Surrogate-model predictions

1. cubic PbTiO3(110) grown on SiC(110) [F-43m]: estimated r²SCAN+rVV10 work of separation W_sep 3.13 J m-2
2. body-centered tetragonal In(110) grown on cubic SrMnO3(100): estimated r²SCAN+rVV10 (remark: this method failed a lab check: work of separation) work of separation W_sep 1.73 J m-2
3. C15 YRh2(110) grown on cubic LaRh2(110): estimated r²SCAN+rVV10 work of separation W_sep 4.27 J m-2
4. trigonal ThCu2P2(0001) grown on monoclinic TiS3(001): estimated r²SCAN+rVV10 work of separation W_sep 0.76 J m-2
5. cubic SrMnO3(111) grown on hexagonal LiO(0001): estimated r²SCAN+rVV10 work of separation W_sep 1.74 J m-2
6. tetragonal Co2B(101) grown on tetragonal Zr2Si(101): estimated r²SCAN+rVV10 work of separation W_sep 4.01 J m-2
7. cubic Ni3Ge(100) grown on cubic LuRh2(110): estimated r²SCAN+rVV10 work of separation W_sep 4.31 J m-2
8. Re(0001) on a MoB2(10−14) substrate: estimated r²SCAN+rVV10 (remark: this method has passed no lab check, and failed one on pairs that react) work of separation W_sep 4.42 J m-2
9. fcc Rh(111) grown on rhombohedral Sb2Te3(0001): estimated r²SCAN+rVV10 (remark: this method failed a lab check: work of separation) work of separation W_sep 1.9 J m-2
10. tetragonal AlInP2(112) [zincblende (110)] grown on orthorhombic CsPbBr3(010): estimated r²SCAN+rVV10 work of separation W_sep 0.65 J m-2
11. tetragonal Pd4Se(100) grown on fcc Ag(111): estimated r²SCAN+rVV10 work of separation W_sep 2.94 J m-2
12. P63/mmc Cr2AlC(10-10) on Pm-3m YPt3(110): estimated r²SCAN+rVV10 work of separation W_sep 3.25 J m-2